# Estimates from a network trained on simulations

Within ML-r²SCAN, Cu10SrZr [Pmmm] is found to have a spin polarization of the current of -5 %.

GeMg3Mn12Sc6W2 [C2/m] was studied in ML-r²SCAN, where its spin polarization of the current equals 19 %.

Within ML-r²SCAN, Co5Cd [Pmmn] is found to have a spin polarization of the current of 77 %.

Within ML-r²SCAN, In5ReRu11Si3 [P-1] is found to have a spin polarization of the current of 9 %.

Pt2Ru3Y12 [I4/mmm] was studied in ML-r²SCAN, where its spin polarization of the current equals 0 %.

Within ML-r²SCAN, MnLa2N3 [Immm] is found to have a spin polarization of the current of 19 %.

Within ML-r²SCAN, Co4Fe2PRh2Sb2 [Pc] is found to have a spin polarization of the current of 60 %.

Within ML-r²SCAN, AsCo3MnN3V10Y [P-3m1] is found to have a spin polarization of the current of 0 %.

Mo2Th [Fd-3m] was studied in ML-r²SCAN, where its spin polarization of the current equals -6 %.

In8Mg16Ni2Zn5 [C2/m] was studied in ML-r²SCAN, where its spin polarization of the current equals 20 %.

CoNbNi4 [F-43m] was studied in ML-r²SCAN, where its spin polarization of the current equals 1 %.

Within ML-r²SCAN, CaNi15Si4 [P63/mmc] is found to have a spin polarization of the current of 28 %.

As2Os4Y [P42/mnm] was studied in ML-r²SCAN, where its spin polarization of the current equals 8 %.

Within ML-r²SCAN, Hf4MnBi2 [Cm] is found to have a spin polarization of the current of 12 %.

Pt2Ru3Sn [P4/mmm] was studied in ML-r²SCAN, where its spin polarization of the current equals 11 %.

Th8Ni3Ge5As3 [P4/mmm] was studied in ML-r²SCAN, where its spin polarization of the current equals 5 %.

NpB6 [Pm-3m] was studied in ML-r²SCAN, where its spin polarization of the current equals -12 %.

Within ML-r²SCAN, Mn2RuV [P4/mmm] is found to have a spin polarization of the current of 40 %.

Mn2Pd9Ta [P4/mmm] was studied in ML-r²SCAN, where its spin polarization of the current equals 8 %.

Within ML-r²SCAN, SnCo2 [R-3] is found to have a spin polarization of the current of 77 %.

Within ML-r²SCAN, Ni3P4RhTm2 [I-4] (remark: 4f moments left out) is found to have a spin polarization of the current of 14 %.

Within ML-r²SCAN+rVV10, Ce3Cs4MnSe8 [P-1] is found to have a spin polarization of the current of 96 %.

MnS4ZnZr [Imma] was studied in ML-r²SCAN, where its spin polarization of the current equals 33 %.

Within ML-r²SCAN, Co2In4NiPt [Ibam] is found to have a spin polarization of the current of 60 %.

AgEuFO [P4/nmm] was studied in ML-r²SCAN, where its spin polarization of the current equals 51 %.

NbNiRhPt [Pmmm] was studied in ML-r²SCAN, where its spin polarization of the current equals 1 %.

Within ML-r²SCAN, Zr3AuCo8 [R3m] is found to have a spin polarization of the current of 38 %.

Within ML-r²SCAN, Sc3TiCo2 [P4mm] is found to have a spin polarization of the current of 43 %.

Within ML-r²SCAN, Co4Cr [Imma] is found to have a spin polarization of the current of 18 %.

Within ML-r²SCAN, Ti4IrBi2 [I4/mcm] is found to have a spin polarization of the current of 15 %.

F12IrPu6 [R-3] was studied in ML-r²SCAN, where its spin polarization of the current equals 96 %.

Within ML-r²SCAN, Ti4Co [Fdd2] is found to have a spin polarization of the current of 8 %.